Surrogate-model predictions (not simulated directly).

With ML-r²SCAN+rVV10 with HSE06 band edges, we obtain for hexagonal V$_{2}$AlC(0001) on an orthorhombic BiVO$_{4}$(010) substrate (remark: this method failed a lab check) an electron barrier of 0.43 eV.
With ML-DFT (r2SCAN), we obtain for a (110)-oriented surface of MgZn$_{2}$Te$_{3}$ (Cmc2$_{1}$, No. 36) (from the bulk band edges) an ionization potential of 5.64 eV.
With ML-r²SCAN+rVV10, we obtain for Cr(110) on GeO2(101) (rutile structure) (remark: this method failed a lab check) a work of separation of 3.24 J/m².
Calculations on the (110) surface of Os2SnAs (P21/c) with ML-DFT (r2SCAN) yield a surface energy of 1.40 J/m².
With ML-DFT (r2SCAN), we obtain for Sn and Mn on each other's sites in VMn2Sn2 (I4/mmm) (charge: 0) an energy to exchange two nearby atoms of 1.37 eV.
With ML-r²SCAN+rVV10, we obtain for the RuO$_{2}$(110)–ML MoSi$_{2}$N$_{4}$ interface a unrelaxed work of separation of 0.39 J/m².
With ML-r²SCAN+rVV10, we obtain for Cs$_{2}$Rb$_{7}$TlI$_{4}$Br$_{6}$ (I4/mmm, No. 139) a formation energy of -1.79 eV per atom.
With ML-r²SCAN+rVV10, we obtain for InIrS$_{3}$ (I4$_{1}$/amd, No. 141) (temperature: 300) a mean lattice thermal conductivity with one isotope of each element at 300 K by the Boltzmann equation in r2SCAN of 8.9 W/(m K).
Calculations on crystalline MoTaN2 on amorphous Al2O3 with ML-DFT (r2SCAN) (remark: a learned potential made the glass; this method failed a lab check) yield an effective work function of 4.86 eV.
Calculations on the orthorhombic As$_{2}$O$_{5}$(110)/hexagonal AlN(11$\bar{2}$0) interface, lattice match 2 with ML-r²SCAN+rVV10 (remark: this method failed a lab check) yield a work of separation of 1.60 J/m².
Calculations on amorphous silicon zirconium boron oxide (Si$_{0.77}$Zr$_{0.18}$B$_{0.05}$O$_{1.975}$) with ML-DFT (r2SCAN) (remark: a learned potential made the glass) yield a static dielectric constant of 5.27.
Calculations on amorphous aluminum silicon strontium titanium oxide (Si/(Al+Si+Sr+Ti) = 0.32, Sr/(Al+Si+Sr+Ti) = 0.16, Ti/(Al+Si+Sr+Ti) = 0.1) with ML-DFT (r2SCAN) (remark: a learned potential made the glass) yield an estimated gap with tail states of 3.49 eV.